Wherever a method is named below, the value is a machine-learned estimate of what it would give, not a calculation or measurement. Some random noise has been added.

What does surrogate DFT-r2SCAN give for the segregation energy (minimum dopant energy over interface sites minus its energy within the semiconductor) of sodium at an interstitial site sitting between the Pd2Ge (Fe2P type) film and the silicon(111) surface (remark: an idealized interface)? -1.4 eV.
The short answer is that the surrogate DFT-r2SCAN best-site segregation energy (interface minus semiconductor interior) for substitutional boron on the Si site at the plane of contact between Mo3Ga and silicon(111) (remark: an idealized interface) is -0.9 eV.
The short answer is that the surrogate DFT-r2SCAN segregation energy (negative when the best interface site is more stable than a site inside the semiconductor) for the Na_i defect sitting between the rhenium film and the silicon(100) surface (remark: an idealized interface) is -1.44 eV.
Entry for the copper (fcc)/germanium(110) heterointerface hosting antimony on the Ge sublattice (remark: an idealized interface): surrogate DFT-r2SCAN bulk-to-interface transfer energy (dopant energy at the best interface site minus that in the semiconductor) = -0.86 eV.
The surrogate DFT-r2SCAN result for the dopant segregation energy (positive if the dopant prefers the semiconductor interior to every interface site) of sulfur at an interstitial site at the buried interface of tungsten digermanide-covered silicon(110) (remark: an idealized interface) is -2.1 eV.
Property: solute segregation energy (energy with the dopant at its preferred interface site less that with it in the semiconductor); system: the WNi4/silicon(111) interface with fluorine at an interstitial site (remark: an idealized interface); surrogate DFT-r2SCAN value: -1.2 eV.
If surrogate DFT-r2SCAN is used for an interface between PdCu3 and silicon(111) containing an interstitial boron atom (remark: an idealized interface), the resulting minimum segregation energy (interface minus semiconductor interior, at the most favourable site) is about -2.7 eV.
Surrogate DFT-r2SCAN predicts the segregation energy (energy change on moving the dopant from inside the semiconductor to its most stable interface site) for one gold atom in an interstitial position in the interfacial region of nickel arsenide/germanium(100) (remark: an idealized interface) to be -2.40 eV.
With exchange and correlation described by surrogate DFT-r2SCAN, the dopant segregation energy for interstitial nitrogen at the lanthanum disilicide (ThSi2 type)/SiGe(100) interface (remark: an idealized interface) is -2.7 eV.
Surrogate DFT-r2SCAN dopant segregation energy for interstitial nitrogen at the plane of contact between indium and silicon(110) (remark: an idealized interface): about -1.64 eV.
System: an extra manganese atom between lattice sites at the junction of platinum and silicon(111) (remark: an idealized interface); functional: surrogate DFT-r2SCAN; interface segregation energy: -2.18 eV.
Property: dopant segregation energy (positive if the dopant prefers the semiconductor interior to every interface site); system: interstitial platinum sitting between the dinickel germanide film and the silicon(110) surface (remark: an idealized interface); surrogate DFT-r2SCAN value: -2.3 eV.
Our surrogate DFT-r2SCAN estimate of the segregation energy (final minus initial energy as the dopant leaves the semiconductor interior for the best interface site) for silicon on the Ge sublattice at the silver/germanium(111) interface (remark: an idealized interface) is -0.1 eV.
The surrogate DFT-r2SCAN number for the dopant segregation energy (best interface site relative to the semiconductor interior, negative if the interface is preferred) of one gallium atom in place of a host Si atom at the interface of silicon(110) with an overlayer of beryllium (remark: an idealized interface) is -1.1 eV.
